Machine-learning estimates, not calculations

Sc(0001) on OsO2(110) (rutile structure)
functional: ML-r2SCAN+rVV10
remark: this method has passed no lab check, and failed one on pairs that react
work of separation: 5.63 J/m²

Mo(100) on a Zr(10-10) substrate
functional: ML-r2SCAN+rVV10
work of separation: 4.85 J/m²

SiTe2(0001) on a TiRe(111) substrate
functional: ML-r2SCAN+rVV10
work of separation: 2.89 J/m²

Pt(111)–OsB2(110) interface
functional: ML-r2SCAN+rVV10
remark: this method has passed no lab check, and failed one on pairs that react
work of separation: 4.14 J/m²

CuAu(001) on a MgBe2N2(10-11) substrate
functional: ML-r2SCAN+rVV10
remark: this method failed a lab check: work of separation
work of separation: 1.67 J/m²

Mo2C(101) on a MnBi(10-10) substrate
functional: ML-r2SCAN+rVV10
work of separation: 2.56 J/m²

P42/mnm MoO2(101) on Pbcm TlF(100)
functional: ML-r2SCAN+rVV10
remark: this method failed a lab check: work of separation
work of separation: 0.66 J/m²

Mg(10-10) on a Cu2ZnSnS4(100) substrate
functional: ML-r2SCAN+rVV10
remark: this method failed a lab check: work of separation
work of separation: 1.4 J/m²